These calculated values have been blurred a little, so none is exact.

Method: approximate r²SCAN+rVV10 with HSE06 band edges; property: valence band lineup (BiBrTe measured from CaI$_2$); structure: monolayer CaI$_2$ stacked on monolayer BiBrTe (remark: this method failed a lab check: barrier for holes); value: 1.18 eV.
Density functional theory with approximate r²SCAN+rVV10 with HSE06 band edges puts the valence band lineup (In$_2$Se$_3$-tet measured from antimonene) for monolayer antimonene stacked on monolayer In2Se3-tet (remark: this method failed a lab check: barrier for holes) at about -0.56 eV.
This section concerns monolayer CaI$_2$ stacked on monolayer InOBr (remark: this method failed a lab check: barrier for holes), whose valence band lineup (InOBr measured from CaI$_2$) in approximate r²SCAN+rVV10 with HSE06 band edges is -1.21 eV.
Density functional theory with approximate r²SCAN+rVV10 with HSE06 band edges puts the valence band lineup (HfNCl measured from Mo$_{0.25}$W$_{0.75}$Se$_2$) for Mo0.25W0.75Se2 on HfNCl (remark: this method failed a lab check: barrier for holes) at about -2.59 eV.
In this work, the valence band lineup (ZrNBr measured from SnSe$_2$) for monolayer SnSe$_2$ stacked on monolayer ZrNBr (remark: this method failed a lab check: barrier for holes) at the approximate r²SCAN+rVV10 with HSE06 band edges level is -0.5 eV.
For monolayer BiBrTe stacked on monolayer WSe$_2$ (remark: this method failed a lab check: barrier for holes), the approximate r²SCAN+rVV10 with HSE06 band edges valence band lineup (WSe$_2$ measured from BiBrTe) is about 0.91 eV.
If you need the valence band lineup (ZrS$_2$ measured from WTeSe) for monolayer WTeSe stacked on monolayer ZrS$_2$ (remark: this method failed a lab check: barrier for holes), approximate r²SCAN+rVV10 with HSE06 band edges gives -1.5 eV.
If you need the valence band lineup (HfS$_2$ measured from PdS$_2$) for PdS2 on HfS2 (remark: this method failed a lab check: barrier for holes), approximate r²SCAN+rVV10 with HSE06 band edges gives -0.89 eV.
When monolayer SnS stacked on monolayer WSi$_2$N$_4$ (remark: this method failed a lab check: barrier for holes) is treated with approximate r²SCAN+rVV10 with HSE06 band edges, the valence band lineup (WSi$_2$N$_4$ measured from SnS) is about -0.88 eV.
Next is monolayer Bi$_2$Te$_3$ stacked on monolayer Sb$_2$Te$_2$Se (remark: this method failed a lab check: barrier for holes), where approximate r²SCAN+rVV10 with HSE06 band edges puts the valence band lineup (Sb$_2$Te$_2$Se measured from Bi$_2$Te$_3$) at 0.3 eV.
Next is monolayer PtSeS stacked on monolayer WTe$_2$ (remark: unreliable, as it has next to no gap; this method failed a lab check: barrier for holes), where approximate r²SCAN+rVV10 with HSE06 band edges puts the valence band lineup (WTe$_2$ measured from PtSeS) at 1.60 eV.
If approximate r²SCAN+rVV10 with HSE06 band edges is used for monolayer SnS stacked on monolayer ZrNCl (remark: unreliable, as it has next to no gap; this method failed a lab check: barrier for holes), the resulting valence band lineup (ZrNCl measured from SnS) is -2.47 eV.
Approximate r²SCAN+rVV10 with HSE06 band edges | monolayer Mo$_x$W$_{1-x}$S$_2$ (x = 0.5) stacked on monolayer PtS$_2$ (remark: this method failed a lab check: barrier for holes) | valence band lineup (PtS$_2$ measured from Mo$_{0.5}$W$_{0.5}$S$_2$) | -0.9 eV
The approximate r²SCAN+rVV10 with HSE06 band edges data give the valence band lineup (Mo$_{0.25}$W$_{0.75}$Te$_2$ measured from ZrSe$_2$) for monolayer ZrSe$_2$ stacked on monolayer Mo$_x$W$_{1-x}$Te$_2$ (x = 0.25) (remark: unreliable, as it has next to no gap; this method failed a lab check: barrier for holes) as 1.3 eV.
For the valence band lineup (ZrSSe measured from BN) for monolayer BN stacked on monolayer ZrSSe (remark: this method failed a lab check: barrier for holes), the approximate r²SCAN+rVV10 with HSE06 band edges value is about 0.0 eV.
Turning to monolayer GaGeTe stacked on monolayer GeSe (remark: this method failed a lab check: barrier for holes), the approximate r²SCAN+rVV10 with HSE06 band edges valence band lineup (GeSe measured from GaGeTe) amounts to 0.59 eV.
